ML-r²SCAN predicts that Ge₅ZrN₅ (C2/m) has a phonon-limited resistivity at 300 K of 38.0 μΩ cm.
ML-r²SCAN gives the Ca₂Ni₂GaC (001) surface (Immm) a surface energy of 0.99 J/m2.
ML-r2SCAN, quasi-harmonic to first order gives Ti₃Al₄N (R-3m) a mean linear thermal expansion at 300 K by r2SCAN of 9.7 10⁻⁶/K.
ML-r²SCAN predicts that Na₃B₄C₄ (P4/mmm) has a phonon-limited resistivity at 300 K of 18.9 μΩ cm.
ML-r2SCAN+U predicts that Fe₈CoSi₈Ni₇O₃₂ (P-1) has a mean electron mass of 15.7 m_e.
ML-r²SCAN predicts that AgMn on top of a-HfSiO₄ (remark: a learned potential made the glass) has a unrelaxed work of separation of 0.28 J/m².
ML-r2SCAN+rVV10 predicts that Pnma PdGe(101) on top of Pm-3m RuAl(110) (remark: this method failed a lab check) has a work of separation of 3.33 J/m².
ML-r²SCAN predicts that the interface between PdSn and CdSe(10-10) has an interface energy of 0.80 J/m².
ML-r2SCAN+U predicts that Y₂Ga₂O₇ (C2/m) has a hole mass of 3.9 m_e.
ML-r2SCAN+rVV10 gives ML SnO in contact with HfTe₂ a unrelaxed work of separation of 0.20 J/m².
ML-r²SCAN gives the interface between BaSi₆ and Si(110), with segregated As an interface energy of 0.13 J/m².
an ML model of the study of adsorption in HSE06+D4 (starting from r2SCAN+rVV10's structures) gives the (130) surface of ZrNb2Ge (Cmcm) an adsorption energy of O by HSE06+D4 of -3.14 eV.
ML-HSE gives bismuth oxyfluoride (P2₁/c) an electronic permittivity of 4.02.
ML-r²SCAN gives the Cu₆PoO₈ (120) surface (Cmcm) a surface energy of 0.77 J/m2.
ML-PBEsol+U gives Sr₂Cu₃O₄Br₂ (I4/mmm) (remark: without LO-TO splitting) a top optical phonon of 580 cm-1.
ML-r²SCAN gives the CaGa₂SnN₄ (102) surface (I-4) a surface energy of 1.38 J/m2.